BaMg3Si3Pt10 in P4/mmm by ML-DFT (r2SCAN) → resistivity at 300 K 19 μΩ cm
ThScGe4(001) slab in Amm2, orthorhombic by ML-DFT (r2SCAN) → surface energy 1.1 J/m2
Rb3ScTe3(100) slab in P2_13, cubic by ML-r2SCAN+rVV10 → ionization potential 4.0 eV
ScSiSe3 in R-3, Br on Se's site by ML-DD-RSH-CAM (remark: further charges may be stable) → transition level above valence band (+1/0) 2.2 eV
Pnnm PtGe2(010) on P-3m1 Ba3MgNb2O9(01-11) by ML-r2SCAN+rVV10 with HSE06 band edges (remark: this method failed a lab check) → electron barrier 0.6 eV
V3SbSe6 in P6322 by ML-r2SCAN+rVV10 → bulk modulus 53 GPa
β-MoTe2 (001) on top of tetragonal ZnSiAs2 (110) by ML-r2SCAN+rVV10 with HSE06 band edges (remark: this method failed a lab check) → electron barrier 1.1 eV
Pnnm NiSb2(010) on R-3m RbLaO2(0001), fit 4 by ML-r2SCAN+rVV10 (remark: this method failed a lab check) → work of separation 0.4 J/m²
Al2Si2O7 in P-1, triclinic, oxygen antisite on the aluminum site (OAl) by ML-r2SCAN with HSE06 band edges (remark: further charges may be stable) → transition level above valence band (+1/0) 1.6 eV
cubic GaSb (110) on top of β-BaCu4S3 (010) by ML-r2SCAN+rVV10 (remark: this method failed a lab check) → work of separation 0.5 J/m²
La5Rh4Ni in P4/mmm, tetragonal by ML-DFT (r2SCAN) → formation energy -0.6 eV/atom
CaPtAl in Pnma, orthorhombic by ML-DFT (r2SCAN) → resistivity at 300 K 19 μΩ cm
hollandite KRu4O8(100) slab by ML-RPBE → adsorption energy of O by RPBE 1.2 eV
Tl2SnClF5 in I4mm, tetragonal by ML-DD-RSH-CAM with spin-orbit coupling → predicted band gap 6.3 eV
Li4Ag2PoTe2 in P-3m1, trigonal by ML-hybrid DFT (HSE06) → predicted band gap 1.4 eV
In0.6875Ga0.3125P0.9375Sb0.0625/HgxMg1−xS (x = 0.1875) interface grown on In0.48Ga0.52As(001) by ML-HSE06 + SOC (remark: this method failed a lab check) → electron barrier from the first layer into the second 0.2 eV